Surrogate-model predictions

BaSrTi2O6(110) [perovskite (100)] on top of SrTiO3(100); ML-predicted r2SCAN+rVV10; work of interfacial separation 2.93 J/m2
I4/m Nb5Se4(110) on P-62m Pt2Ge(10-10); ML-predicted r2SCAN+rVV10; work of interfacial separation 1.77 J/m2
Pt2B(0001) on top of HoAs(100); ML-predicted r2SCAN+rVV10; work of interfacial separation 2.32 J/m2
Pt3Sn(111) on WSi2(001) (molybdenum disilicide structure); ML-predicted r2SCAN+rVV10 (remark: this method has passed no lab check, and failed one on pairs that react); work of separation (WoS) 3.56 J/m2
WC(10-10) on top of CoSi(100); ML-predicted r2SCAN+rVV10; work of interfacial separation 4.11 J/m2
V3Si(100) on top of NbAs(103); ML-predicted r2SCAN+rVV10; work of interfacial separation 3.05 J/m2
Fm-3m Au(110) on Pnma LaScO3(001); ML-predicted r2SCAN+rVV10 (remark: this method failed a lab check: work of separation); work of interfacial separation 1.15 J/m2
MnPt(001) on top of BaMoO4(001); ML-predicted r2SCAN+rVV10 (remark: this method failed a lab check: work of separation); work of interfacial separation 1.21 J/m2
MoB(001) on top of ZrGeO4(001); ML-predicted r2SCAN+rVV10 (remark: this method failed a lab check: work of separation); work of interfacial separation 1.22 J/m2
RhTe(10-10) on top of MgAg(111); ML-predicted r2SCAN+rVV10; work of interfacial separation 1.6 J/m2
Ir3Ge7(110) on top of Al(110); ML-predicted r2SCAN+rVV10; work of interfacial separation 2.3 J/m2
Bi(01-12) on top of HgCdTe2(112) [zincblende (110)]; ML-predicted r2SCAN+rVV10 (remark: this method failed a lab check: work of separation); work of interfacial separation 0.36 J/m2
Y4C5(010) on top of Ca2Sn(100); ML-predicted r2SCAN+rVV10 (remark: this method failed a lab check: work of separation); work of interfacial separation 1.42 J/m2
Nb3S4(11-20) on top of Al(110); ML-predicted r2SCAN+rVV10; work of interfacial separation 0.97 J/m2
HfSiS(001) on top of Na(111); ML-predicted r2SCAN+rVV10; work of interfacial separation 0.61 J/m2
Ca2Si(100) on top of SnO2(101); ML-predicted r2SCAN+rVV10; work of interfacial separation 2.21 J/m2
IrF3(10-11) on top of AlF3(01-12); ML-predicted r2SCAN+rVV10; work of interfacial separation 0.32 J/m2
ScRh3(110) on top of TaSe3(001); ML-predicted r2SCAN+rVV10; work of interfacial separation 2.16 J/m2
tetragonal PbTiO3(100) on top of BaSrTi2O6(110) [perovskite (100)]; ML-predicted r2SCAN+rVV10; work of interfacial separation 2.64 J/m2
GeS(100) on top of CaMg2N2(10-11); ML-predicted r2SCAN+rVV10; work of interfacial separation 0.9 J/m2
ThIr5(11-21) on top of hexagonal Co(10-11); ML-predicted r2SCAN+rVV10; work of interfacial separation 4.13 J/m2
TiB(001) on top of ZrSiO4(110); ML-predicted r2SCAN+rVV10 (remark: this method failed a lab check: work of separation); work of interfacial separation 1.82 J/m2
Ta2GaC(0001) on top of V3S(101); ML-predicted r2SCAN+rVV10; work of interfacial separation 4.29 J/m2
Ta2AlC(0001) on top of KN3(100); ML-predicted r2SCAN+rVV10 (remark: this method failed a lab check: work of separation); work of interfacial separation 1.11 J/m2
Pbcn FeAl3Si2(001) on Pm-3m SmRh(111); ML-predicted r2SCAN+rVV10; work of interfacial separation 3.8 J/m2
Pb(111) on top of SrMg2Sb2(10-11); ML-predicted r2SCAN+rVV10 (remark: this method failed a lab check: work of separation); work of interfacial separation 0.61 J/m2
ErAs(100) on top of Cu2CdSnS4(001); ML-predicted r2SCAN+rVV10 (remark: this method failed a lab check: work of separation); work of interfacial separation 1 J/m2
ThTe(111) on top of FeP2(001); ML-predicted r2SCAN+rVV10 (remark: this method failed a lab check: work of separation); work of interfacial separation 3.64 J/m2
LiPd(0001) on top of LuPd(111); ML-predicted r2SCAN+rVV10; work of interfacial separation 3.16 J/m2
Bi(01-12) on top of Ti3Se4(10-10); ML-predicted r2SCAN+rVV10; work of interfacial separation 0.91 J/m2
V(110) on top of Ba3Nb2O8(0001); ML-predicted r2SCAN+rVV10 (remark: this method failed a lab check: work of separation); work of interfacial separation 0.35 J/m2
TiAl(110) on top of Li2Te(111); ML-predicted r2SCAN+rVV10 (remark: this method failed a lab check: work of separation); work of interfacial separation 0.8 J/m2